Estimates for ideal, clean interfaces

[ML-estimated r2SCAN+rVV10] hexagonal Ti2AlC(0001) on M-LiTa3O8(110) (remark: this method failed a lab check: work of separation): ideal work of separation = 2.49 J/m²
[ML-estimated r2SCAN+rVV10] tetragonal Ca4Sb2O(001) on tetragonal WO3(001): ideal work of separation = 0.62 J/m²
[ML-estimated r2SCAN+rVV10] cubic NbO(100) on hexagonal NiAs(10-11): ideal work of separation = 3.26 J/m²
[ML-estimated r2SCAN+rVV10] cubic ScAl3(110) on tetragonal BaS3(001) (remark: this method failed a lab check: work of separation): ideal work of separation = 2.37 J/m²
[ML-estimated r2SCAN+rVV10] La(111) coating on IrSi(011) (remark: this method has passed no lab check, and failed one on pairs that react): ideal work of separation = 3.44 J/m²
[ML-estimated r2SCAN+rVV10] tetragonal MoO2(100) on Cu3Au-type PaIr3(100): ideal work of separation = 2.37 J/m²
[ML-estimated r2SCAN+rVV10] cubic TiC(100) on tetragonal ZrSiSe(001): ideal work of separation = 0.43 J/m²
[ML-estimated r2SCAN+rVV10] cubic ZrMo2(110) on tetragonal CuBSe2(101) (remark: this method failed a lab check: work of separation): ideal work of separation = 2.97 J/m²
[ML-estimated r2SCAN+rVV10] tetragonal V3B2(201) on tetragonal AlGaAs2(001) [zincblende (100)] (remark: this method failed a lab check: work of separation): ideal work of separation = 2.23 J/m²
[ML-estimated r2SCAN+rVV10] monoclinic Pd7Se2(10-1) on tetragonal BiOCl(001) (remark: this method failed a lab check: work of separation): ideal work of separation = 0.58 J/m²
[ML-estimated r2SCAN+rVV10] orthorhombic Pd2B(101) on orthorhombic CaH2(001) (remark: this method failed a lab check: work of separation): ideal work of separation = 1.38 J/m²
[ML-estimated r2SCAN+rVV10] hexagonal Sc5Si3(10-10) on cubic Ir(100): ideal work of separation = 5.57 J/m²
[ML-estimated r2SCAN+rVV10] hexagonal YB2(10-11) on rock-salt LiF(100) (remark: this method failed a lab check: work of separation): ideal work of separation = 0.65 J/m²
[ML-estimated r2SCAN+rVV10] cubic SrTe(100) on cubic PbTe(110): ideal work of separation = 0.41 J/m²
[ML-estimated r2SCAN+rVV10] Fm-3m Yb(111) on R-3m CuRhO2(10-14) (remark: this method failed a lab check: work of separation): ideal work of separation = 4.31 J/m²
[ML-estimated r2SCAN+rVV10] CsCl-type TbZn(100) on cubic KZnF3(100) (remark: this method failed a lab check: work of separation): ideal work of separation = 2.9 J/m²
[ML-estimated r2SCAN+rVV10] Ca(111) coating on SrO-terminated SrTiO3(001) (remark: this method failed a lab check: a work of adhesion's change between two substrates): ideal work of separation = 0.62 J/m²
[ML-estimated r2SCAN+rVV10] cubic VH2(111) on 4H SiC(0001)A (remark: this method failed a lab check: work of separation): ideal work of separation = 3.39 J/m²
[ML-estimated r2SCAN+rVV10] Fm-3m Rh(110) on Cmc21 Bi2SiO5(100) (remark: this method failed a lab check: work of separation): ideal work of separation = 2.17 J/m²
[ML-estimated r2SCAN+rVV10] Pm-3m ScPt(110) on Fdd2 Y3Ge5(001): ideal work of separation = 2.17 J/m²
[ML-estimated r2SCAN+rVV10] P4/nmm BaHBr(001) on I4/mcm RbN3(001): ideal work of separation = 0.42 J/m²
[ML-estimated r2SCAN+rVV10] cubic Ir(100) on cubic MgAu(111): ideal work of separation = 3.78 J/m²
[ML-estimated r2SCAN+rVV10] Fm-3m ZrN(100) on P-3m1 Ni2In3(01-11): ideal work of separation = 1.53 J/m²
[ML-estimated r2SCAN+rVV10] Im-3m Mo(111) on P-3m1 CaCd2P2(10-11) (remark: this method failed a lab check: work of separation): ideal work of separation = 2.64 J/m²